Q: What does ML-DFT (r2SCAN) give for monoclinic LaCe7In2Ga28 (space group C2, monoclinic)?
A: The bulk modulus is 68 GPa.

Q: What does ML-DFT (r2SCAN) give for rhombohedral Sc4Pd2ZnAl (space group R-3m, rhombohedral)?
A: The bulk modulus is 101 GPa.

Task: estimate the ML-DFT (r2SCAN) result for tetragonal Ba5Al12Zn8Au15 (space group I422, tetragonal).
Answer: bulk modulus 82 GPa

Q: What does ML-DFT (r2SCAN) give for Ba2La2Nb17W17 (space group R3m)?
A: The bulk modulus is 125 GPa.